{"formula": "Li4Ni3Mn3Sb2O16", "sg": "Cm", "xc": "ML-r²SCAN+U, with HSE06's ε∞", "ε(0)": 10.9}
{"formula": "Sr2Au3Ga4Bi", "sg": "P-4m2", "xc": "ML-DFT (r2SCAN)", "plasma energy [eV]": 4.36}
{"formula": "NbPt2Cr", "sg": "Cmmm", "case": "(151) face", "xc": "an ML model of the study of adsorption in HSE06 (starting from r²SCAN's structures)", "E_ads of CO (HSE06) [eV]": -1.91}
{"formula": "Ru(0001) on HfSi2(111) (C49 structure)", "xc": "ML-r²SCAN+rVV10", "remark": "this method failed a lab check", "separation work [J/m2]": 4.33}
{"formula": "Mg2Ni2Si", "sg": "C2/c", "case": "(100) face", "xc": "ML-DFT (r2SCAN)", "vacuum work function [eV]": 3.83}
{"formula": "Ag9Bi5Te3Se9", "sg": "P1", "xc": "ML-DFT (r2SCAN)", "K_0 [GPa]": 34.9}
{"formula": "PdGa15As15I", "sg": "Cm", "case": "(310) surface", "xc": "ML-DFT (r2SCAN)", "surface energy per unit area [J/m2]": 0.62}
{"formula": "PdSe2 monolayer supported on TaC(100)", "xc": "ML-r²SCAN+rVV10", "unrelaxed work of separation W_sep [J/m2]": 1.49}
{"formula": "amorphous SiO2/HfO2 with a mixed-oxide dipole layer (75% Ce, 25% Nb)", "xc": "ML-DFT (r2SCAN)", "remark": "a learned potential made the glass; this method failed a lab check; the HfO2 is largely crystalline", "threshold voltage shift [V]": -0.467}
{"formula": "ErS on Si(110), with segregated C", "xc": "ML-r²SCAN with HSE06 band edges", "remark": "this method failed a lab check; 4f levels left out", "Schottky barrier Φ_n [eV]": 0.69}
{"formula": "HfTiN2Br2", "sg": "Pmm2", "xc": "ML-r²SCAN+rVV10", "K_0 [GPa]": 45.9}
{"formula": "Ta3V4Se2", "sg": "C2/m", "xc": "ML-r²SCAN+rVV10, quasi-harmonic to first order", "r2SCAN-calculated average linear thermal expansivity at T = 300 K [10⁻⁶/K]": 8.2}
{"formula": "AlTaO4", "sg": "Pbcn", "case": "Pt_Ta", "xc": "ML-DD-RSH-CAM", "remark": "further charges may be stable", "(0/+) thermodynamic transition level above the valence band edge [eV]": 1.18}
{"formula": "Os(0001) on top of TiSi-terminated Mn5Si3-structured Ti5Si3(10−11)", "xc": "ML-r²SCAN+rVV10", "remark": "this method failed a lab check", "separation work [J/m2]": 4.60}
{"formula": "InAs", "sg": "F-43m", "case": "As migration by the interstitial mechanism, path: the easiest", "xc": "ML-r²SCAN+rVV10 on a learned potential's paths", "activation energy for migration [eV]": 0.34}
{"formula": "CaCrGe2O6", "sg": "C2/c", "xc": "ML-r²SCAN+U and HSE06", "ε(0)": 9.7}
{"formula": "tetragonal Ca4P2O(101) on top of trigonal La2O3(0001)", "xc": "ML-r²SCAN+rVV10 with HSE06 band edges", "VBO (Ca4P2O − La2O3) [eV]": 2.73}
{"formula": "amorphous Fe23Ge8Se48Te21", "xc": "ML-r²SCAN+rVV10", "remark": "a learned potential made the glass", "Young's modulus [GPa]": 22.8}
{"formula": "Al0.6875Ga0.3125P/In0.375Al0.5625Ga0.0625P on AlAs(110)", "xc": "ML-HSE06+SOC", "remark": "this method failed a lab check", "CBO (In0.375Al0.5625Ga0.0625P − Al0.6875Ga0.3125P) [eV]": 0.17}
{"formula": "CsYRu(CN)6", "sg": "F-43m", "case": "(110) surface", "xc": "ML-DFT (r2SCAN)", "surface energy per unit area [J/m2]": 0.72}
{"formula": "a-Zr0.7Lu0.3O1.13N0.48/4H-SiC interface", "xc": "ML-r²SCAN with hybrid band edges", "remark": "a learned potential made the glass; this method failed a lab check", "conduction band offset (CBO, Zr0.7Lu0.3O1.13N0.48 minus 4H-SiC) [eV]": -0.27}
{"formula": "Ba2Ag4Zn3Sn", "sg": "P-4m2", "xc": "ML-DFT (r2SCAN)", "plasma energy [eV]": 3.78}
{"formula": "Sr8Ca8Si7RuO32", "sg": "P1", "xc": "ML-DFT (r2SCAN)", "r2SCAN high-frequency relative permittivity": 3.23}
{"formula": "InP(100)/Zr3In interface", "xc": "ML-r²SCAN with HSE06 band edges", "remark": "this method failed a lab check", "Schottky barrier Φ_n [eV]": 0.23}